Surrogate-model predictions for materials that may not exist (not calculations):

ML-HSE run on BaNdCuTe₃ (barium neodymium copper telluride) (space group Cmcm), antisite neodymium on the copper sublattice (remark: further charges may be stable; 4f levels left out) finished: (+/0) defect level above the top of the valence band = 1.18 eV
ML-r2SCAN+rVV10 with HSE06 band edges run on AsBi₃Te₆ (space group R3m), arsenic interstitial (remark: further charges may be stable) finished: (+/0) defect level above the top of the valence band = 0.62 eV
ML-r2SCAN+rVV10 with HSE06 band edges run on Sr₂CdS₃ (strontium cadmium sulfide) (space group Pnma), strontium interstitial (remark: further charges may be stable) finished: (+/0) defect level above the top of the valence band = 3.00 eV
ML-HSE run on Al₄HgP₄Se (space group R3m), antisite selenium on the phosphorus sublattice (remark: further charges may be stable) finished: (+/0) defect level above the top of the valence band = 2.01 eV
ML-HSE run on Hf3TiO8 (space group I-42m), Cl on O's site (remark: further charges may be stable) finished: (+/0) defect level above the top of the valence band = 4.23 eV
ML-DD-RSH-CAM run on cadmium diphosphide (space group P4₃2₁2), vacant phosphorus site (remark: further charges may be stable) finished: (+/0) defect level above the top of the valence band = 0.97 eV
ML-r2SCAN+rVV10 with HSE06 band edges run on C₂₄H₃₀B₂N₂O₂ (space group P-1), vacant carbon site (remark: further charges may be stable) finished: (+/0) defect level above the top of the valence band = 0.06 eV
ML-HSE run on sodium monophosphide (space group P2₁2₁2₁), phosphorus-site germanium (remark: further charges may be stable) finished: (+/0) defect level above the top of the valence band = 0.17 eV
ML-HSE run on AgGa₅Se₈ (silver gallium selenide) (space group P-42m), silver interstitial (remark: further charges may be stable) finished: (+/0) defect level above the top of the valence band = 1.48 eV
ML-r2SCAN with HSE06 band edges run on MoFe₂P₁₂ (molybdenum iron phosphide) (space group Pbcn), phosphorus-site sulfur (remark: further charges may be stable) finished: (+/0) defect level above the top of the valence band = 0.59 eV
ML-HSE run on GePo7O16 (space group C2/c), Cl on O's site (remark: further charges may be stable) finished: (+/0) defect level above the top of the valence band = 3.10 eV
ML-HSE run on strontium yttrium oxide (space group Cmcm), oxygen-site iodine (remark: further charges may be stable) finished: (+/0) defect level above the top of the valence band = 4.58 eV
ML-DD-RSH-CAM run on tetragonal zinc orthotitanate, titanium-site niobium (remark: further charges may be stable) finished: (+/0) defect level above the top of the valence band = 4.38 eV
ML-r2SCAN with HSE06 band edges run on Ag3AsS4 (space group Pmn21), Br on S's site (remark: further charges may be stable) finished: (+/0) defect level above the top of the valence band = 0.82 eV
ML-r2SCAN+rVV10 with HSE06 band edges run on Cu₂HgSSiTe₃ (space group Cm), copper-site manganese (remark: further charges may be stable) finished: (+/0) defect level above the top of the valence band = 0.72 eV
ML-DD-RSH-CAM run on Dy3CuGeSe7 (space group P63), Ni on Cu's site (remark: further charges may be stable; 4f levels left out) finished: (+/0) defect level above the top of the valence band = 1.74 eV
ML-r2SCAN with HSE06 band edges run on CaN₁₀Si₇ (space group Pc), vacant nitrogen site (remark: further charges may be stable) finished: (+/0) defect level above the top of the valence band = 3.03 eV
ML-HSE run on Al₂Se₅ (aluminum selenide) (space group C2/m), selenium-site antimony (remark: further charges may be stable) finished: (+/0) defect level above the top of the valence band = 0.90 eV
ML-r2SCAN with HSE06 band edges run on M-holmium tantalate, oxygen-site bromine (remark: further charges may be stable; 4f levels left out) finished: (+/0) defect level above the top of the valence band = 4.33 eV
ML-r2SCAN+rVV10 with HSE06 band edges run on ordered AlSb₀.₅As₀.₅ (space group P-4m2), aluminum-site silicon (remark: further charges may be stable) finished: (+/0) defect level above the top of the valence band = 1.28 eV
ML-r2SCAN with HSE06 band edges run on ordered Li₄Ag₂Te₂.₂₅Se₀.₇₅ (space group P2₁/c), hydrogen interstitial defect (remark: further charges may be stable) finished: (+/0) defect level above the top of the valence band = 0.65 eV
ML-r2SCAN with HSE06 band edges run on tantala (space group C2/c), hydrogen interstitial defect (remark: further charges may be stable) finished: (+/0) defect level above the top of the valence band = 4.27 eV
ML-r2SCAN+rVV10 with HSE06 band edges run on CdCu₂SSnTe₃ (space group Cm), copper-site magnesium (remark: further charges may be stable) finished: (+/0) defect level above the top of the valence band = 0.66 eV
ML-r2SCAN with HSE06 band edges run on O₂TeZn₃ (space group Cc), oxygen interstitial (remark: further charges may be stable) finished: (+/0) defect level above the top of the valence band = 0.35 eV
ML-HSE run on strontium magnesium fluoride (space group Cmcm), fluorine interstitial (remark: further charges may be stable) finished: (+/0) defect level above the top of the valence band = 0.72 eV
ML-HSE run on BeZn₃Te₄ (beryllium zinc telluride) (space group P-43m), zinc-site palladium (remark: further charges may be stable) finished: (+/0) defect level above the top of the valence band = 0.01 eV
ML-HSE run on AgNb₃O₈ (silver niobium oxide) (space group Ibam), silver-site strontium (remark: further charges may be stable) finished: (+/0) defect level above the top of the valence band = 2.94 eV
ML-r2SCAN with HSE06 band edges run on CsIn₂La₃Se₃Te₃ (space group P-1), hydrogen interstitial defect (remark: further charges may be stable) finished: (+/0) defect level above the top of the valence band = 0.59 eV
ML-r2SCAN+rVV10 with HSE06 band edges run on actinium chloride (space group P6₃/m), hydrogen interstitial defect (remark: further charges may be stable) finished: (+/0) defect level above the top of the valence band = 3.76 eV
ML-r2SCAN with HSE06 band edges run on copper zinc germanium selenide (space group I-42m), zinc-site chromium (remark: further charges may be stable) finished: (+/0) defect level above the top of the valence band = 0.33 eV
ML-r2SCAN+rVV10 with HSE06 band edges run on SrZnGa₂S₅ (strontium zinc gallium sulfide) (space group P2₁2₁2₁), zinc-site chromium (remark: further charges may be stable) finished: (+/0) defect level above the top of the valence band = 1.29 eV
ML-r2SCAN+rVV10 with HSE06 band edges run on As₄B₇Ga₇P₁₄Si₁₉ (space group P-1), vacant phosphorus site (remark: further charges may be stable) finished: (+/0) defect level above the top of the valence band = 0.44 eV